Au17YbAl18S36 (Amm2) was studied in ML-HSE06 hybrid DFT, where its estimated band gap equals 0.79 eV.
Within ML-r2SCAN+rVV10, Fm-3m CaF2(111) on P-3m1 TiSe2(0001), fit 2 (remark: this method failed a lab check) is found to have an ideal work of separation (W_sep) of 0.26 J/m2.
Al1 Li1 S4 Tl2 Zn1 (I-43m, #217) was studied in ML-r2SCAN meta-GGA, where its total (electronic + ionic) dielectric constant equals 26.6.
Within ML-HSE06 hybrid DFT, an Au-on-Ni antisite (Au_Ni) in Au2 Ni1 O4 (I4_1/a, #88) (remark: further charges may be stable) is found to have a trap level Et − Ev (+/0) of 0.95 eV.
amorphous Se72Sb16As12 was studied in ML-r2SCAN with HSE06's shift (remark: a learned potential made the glass; this method failed a lab check), where its estimated Tauc gap equals 1.32 eV.
Al7 C7 Cr3 Hf1 Ti2 (Fmmm, #69) was studied in ML-r2SCAN meta-GGA, where its incompressibility equals 169 GPa.
Within ML-HSE06 hybrid DFT, O32 Ti15 W1 (P-4m2, #115) is found to have an estimated band gap of 0.63 eV.
Within ML-r2SCAN+rVV10 with HSE06 band edges, C2/c VS4(010) on F-43m BeSe(110) is found to have a valence-band offset (VS4 minus BeSe) of 0.49 eV.
P on In's site in AlIn2FeP4 (Cc) was studied in ML-DD-RSH-CAM (remark: further charges may be stable), where its trap level Et − Ev (+/0) equals 1.11 eV.
Within ML-r2SCAN+rVV10 with HSE06 band edges, P63/mcm Zr5Si3(0001) on P-3m1 HfS2(0001) (remark: this method failed a lab check) is found to have an n-type SBH of 0.25 eV.
Within ML-r2SCAN meta-GGA, a (001)-oriented Cu2 Pd1 Zn5 surface (I4/mmm, #139) is found to have an E_vac − EF of 4.13 eV.
Within ML-r2SCAN meta-GGA, the (02-21) surface of Ba5PrCoHf5O18 (R3) (from the bulk band edges) (remark: 4f levels left out) is found to have a valence band maximum below the vacuum level of 5.01 eV.
Within ML-r2SCAN+rVV10, Ga2 Se2 Te1 (Fddd, #70) is found to have a G of 16.5 GPa.
Within ML-r2SCAN with HSE06 band edges, the RhGe/GaN(000-1) contact (remark: this method failed a lab check) is found to have an n-type SBH of 1.10 eV.
Within ML-r2SCAN meta-GGA, Cu2Zn3Ga (C2/m) is found to have a formation enthalpy of -0.04 eV/atom.
Within ML-r2SCAN with HSE06 band edges, a vacancy on the O sublattice (V_O) in La4 O12 Pb3 (P1, #1) (remark: further charges may be stable) is found to have a trap level Et − Ev (+/0) of 1.87 eV.
Within ML-HSE06+SOC, In0.6875Ga0.3125As/Hg0.5Zn0.5Se on GaAs0.5625P0.4375(001) (remark: this method failed a lab check) is found to have a valence-band offset (In0.6875Ga0.3125As minus Hg0.5Zn0.5Se) of 0.58 eV.
Within ML-HSE06+SOC, the interface of InxGa1−xAs (x = 0.6875) with In0.5625Ga0.4375As0.125P0.875 (substrate: InP(001)) (remark: this method failed a lab check) is found to have a valence-band offset (In0.6875Ga0.3125As minus In0.5625Ga0.4375As0.125P0.875) of 0.28 eV.
amorphous S54Si19Ge14Te13 was studied in ML-r2SCAN with HSE06's shift (remark: a learned potential made the glass; this method failed a lab check), where its estimated Tauc gap equals 1.66 eV.
Gd at the Sc position (Gd_Sc) in Ag1 O2 Sc1 (Pna2_1, #33) was studied in ML-HSE06 hybrid DFT (remark: further charges may be stable; 4f levels left out), where its trap level Et − Ev (+/0) equals 0.27 eV.
Ta and Nb on each other's sites in TaNb9O (P4/mmm) (charge: 0) was studied in ML-r2SCAN meta-GGA, where its formation energy of a close antisite pair equals -0.22 eV.
amorphous Se67S26Ge7 was studied in ML-r2SCAN+rVV10 (remark: a learned potential made the glass), where its formation energy per atom equals 0.04 eV/atom.
Within ML-r2SCAN meta-GGA, a (010)-oriented Ag1 B1 Ru1 surface (Fdd2, #43) is found to have an E_vac − EF of 4.47 eV.
ScNi2 on 6H-SiC(000-1) was studied in ML-r2SCAN meta-GGA, where its interfacial energy per unit area (γ_int) equals 1.11 J/m2.
a Pd(111) coating on Si-terminated V3Si(111) was studied in ML-r2SCAN+rVV10 (remark: this method failed a lab check), where its separation work equals 4.47 J/m2.
Within ML-r2SCAN with HSE06 band edges, Li on Sr's site in Sr2InTaO6 (C2/m) (remark: further charges may be stable) is found to have a trap level Et − Ev (0/−) of 0.99 eV.
amorphous Si0.69Ta0.17Mg0.14O1.34N0.4 was studied in ML-r2SCAN meta-GGA (remark: a learned potential made the glass), where its formation energy per atom equals -2.42 eV/atom.
Within ML-HSE06+SOC, Al0.875Ga0.125As0.375Sb0.625/In0.25Al0.75As0.4375Sb0.5625 on GaAs(110) (remark: this method failed a lab check) is found to have a conduction-band offset (In0.25Al0.75As0.4375Sb0.5625 minus Al0.875Ga0.125As0.375Sb0.625) of 0.01 eV.
Within ML-revTPSS, Co2 Ir1 Nb1 Ti3 Y1 (P6/mmm, #191) is found to have a formation enthalpy of -0.42 eV/atom.
a (150)-oriented As2 Cd1 Mg1 Se1 Si1 surface (Cmc2_1, #36) was studied in ML-r2SCAN meta-GGA, where its surface energy γ equals 0.50 J/m2.
Within ML-r2SCAN+rVV10, the ZrSiS/1L-SnSe junction is found to have an unrelaxed work of adhesion of 0.39 J/m2.
A neutral vacancy on the O sublattice (V_O) in Ba1 Be4 O7 Ti1 (P6_3mc, #186) (O-rich) was studied in ML-r2SCAN meta-GGA, where its defect formation energy equals 6.88 eV.